These calculated values have been blurred a little, so none is exact

crystal	system	method	remark	result
α-Al2O3	single H interstitial immediately neighbouring a single Al vacancy	approximate HSE06	v_Al can rearrange into a lower defect	charge-conserving binding energy for v_Al(-3) + H_i(+1) → v_Al–H_i(-2) 2.55 eV
wurtzite ZnO	interstitial P atom [+3]	approximate r2SCAN	In r2SCAN a form with the displaced host atom further from the guest, or the host further rearranged, lies up to 0.3 eV below the lowest compact form; At the lowest form or the saddle a carrier is only weakly bound, and spreads over much of the supercell	migration enthalpy (within the (0 0 1) plane) 1.48 eV